According to ML-r2SCAN+rVV10 shifted to the HSE06 gap, monoclinic H₁₁C₁₁S₄IN₄ (P2₁/c) has a refractive index at long wavelengths of 2.00. At the ML-r2SCAN+rVV10 shifted to the HSE06 gap level, triclinic C₈H₈SrSbO₉ (P1̄) shows a refractive index at long wavelengths of 1.77. According to ML-r2SCAN+rVV10 shifted to the HSE06 gap, cubic HK (Pm3̄m) has a refractive index at long wavelengths of 1.64. According to ML-r2SCAN+rVV10 shifted to the HSE06 gap, rhombohedral Ga₃O₆Sc (R3̄) has a refractive index at long wavelengths of 1.94. According to ML-r2SCAN+U shifted to the HSE06 gap, trigonal InNi₂O₁₁SbTiZn₂ (P3̄1c) has a refractive index at long wavelengths of 2.46. According to ML-r2SCAN+rVV10 shifted to the HSE06 gap, monoclinic AsF₆NS₂ (C2/m) has a refractive index at long wavelengths of 1.76. According to ML-r2SCAN+rVV10 shifted to the HSE06 gap, monoclinic Br₈H₂NaOs (C2/m) has a refractive index at long wavelengths of 2.35. At the ML-r2SCAN+rVV10 shifted to the HSE06 gap level, LiLuSe2 (R-3m) shows a refractive index at long wavelengths of 2.46. At the ML-r2SCAN shifted to the HSE06 gap level, rhombohedral BaC₄Ca₃O₁₂ (R32) shows a refractive index at long wavelengths of 1.62. According to ML-r2SCAN shifted to the HSE06 gap, Sn2BrN3O12 (P21) has a refractive index at long wavelengths of 1.73. According to ML-r2SCAN+rVV10 shifted to the HSE06 gap, orthorhombic Bi₂S₃ (Pnma) has a refractive index at long wavelengths of 3.44. According to ML-r2SCAN+rVV10 shifted to the HSE06 gap, NpSe2BrF (P21/m) has a refractive index at long wavelengths of 2.60. At the ML-r2SCAN+U shifted to the HSE06 gap level, CFeO3 (C2/m) shows a refractive index at long wavelengths of 1.79. According to ML-r2SCAN+rVV10 shifted to the HSE06 gap, triclinic C₁₀H₁₇ON (P1) has a refractive index at long wavelengths of 1.61. According to ML-r2SCAN shifted to the HSE06 gap, orthorhombic Ca₂Ge₅N₈ (Pmn2₁) has a refractive index at long wavelengths of 2.11. According to ML-r2SCAN shifted to the HSE06 gap, cubic Ba₂BiO₆Sc (Fm3̄m) has a refractive index at long wavelengths of 2.06.